Approximate values: calculated results with some random noise added.

In approximate r2SCAN, the energy relative to the main interface site (in place of Si, in the first atomic layer of Si) associated with Cu (interstitial) at the boundary between the GaP layer and the underlying Si(001) (1.69×10¹⁴ atoms/cm²) is about -0.07 eV.
For Si incorporated on the B sublattice (SiB) in c-BN, the metastable transition level above valence band (+1/0) at the approximate HSE06 level of theory is 5.25 eV.
Checked the approximate r2SCAN transition level above valence band (+2/+1) for the Zr-Zr pair (ZrAl–ZrAl) in 2H-AlN and got 2.91 eV.
For the metastable transition level above valence band (+1/0) for the Cl-vacancy pair (ClS–VZn) in zinc-blende ZnS (remark: the host may rearrange around Cl_S–v_Zn(+1)), the approximate HSE06 value is about 0.64 eV.
The approximate r2SCAN value of the upper bound on the migration barrier (in all three dimensions) for Cᵢ migration in orthorhombic YF₃ (Pnma, net charge +4) is 2.22 eV.
We report the approximate HSE06 migration barrier (within the (-1 0 2) plane) for Naᵢ migration in monoclinic ZrO₂ (P2₁/c, singly positive) as about 2.25 eV.
At the approximate r2SCAN+rVV10 level, the work of separation for YSi(010) on a TiGe₂(010) substrate is 2.54 J/m².
The approximate HSE06 functional places the metastable transition level below conduction band (0/-1) for the vacancy-H pair (V_Cd–Hᵢ) in zinc-blende CdTe (F4̄3m) at 0.77 eV.
Note on GaAs/Al0.5Ga0.5As on GaAs(001): hole barrier from the first layer into the second with approximate HSE06+SOC is about 0.43 eV.
If approximate HSE06 is used for the As-Bi pair (AsGe–BiGe) in diamond-cubic Ge (Fd3̄m), the resulting metastable transition level above valence band (+2/+1) is about 0.21 eV.
At the approximate r2SCAN+rVV10 with HSE06 band edges level, the electron barrier from the lower sheet into the upper for ZrSeS on Mo0.25W0.75Te2 (remark: unreliable, as it has next to no gap) is -0.8 eV.
Within the approximate r2SCAN+rVV10 with HSE06 band edges approximation, the conduction offset (film less substrate) for Fm-3m ZrO2(111) on P-3m1 Ac2O3(0001) takes the value about -1.75 eV.
Based on approximate HSE06, the migration barrier (in all three dimensions) for Auᵢ migration in ordered zinc-blende Si₀.₅Ge₀.₅ (F4̄3m, singly positive) is estimated at 0.15 eV.
If approximate r2SCAN is used for Te migration by the vacancy mechanism in AlAs (F-43m, zinc-blende, on As's site, paired with a vacancy of As, charge +2) (remark: The guest and the vacancy have formal charges of one sign, so they may repel, and be kept together only by the definition), the resulting top of the highest hop in which the guest moves is about 2.8 eV.
What does approximate r2SCAN+rVV10 with HSE06 band edges give for the electron barrier from the lower sheet into the upper of WSeTe on SnSe2 (remark: unreliable, as it has next to no gap)? about 1.90 eV.
Next is the Si-Ta pair (SiHf–TaHf) in m-HfO₂, where approximate PBE0 puts the binding energy (positive if they attract) (Si_Hf(+1) + Ta_Hf(+1) → Si_Hf–Ta_Hf(+2)) at about 0.09 eV.
Checked the approximate r2SCAN (VASP, relaxed, k points: 4) segregation energy from the bulk for the P dopant occupying void site 1, surrounded by 4 Ti, 2 Ge and 1 Si atoms, in the film of amorphous-Ti₀.₆₂(Si,Ge)0.38-on-Si₀.₅Ge₀.₅ contact sample 4 and got about -1.1 eV.
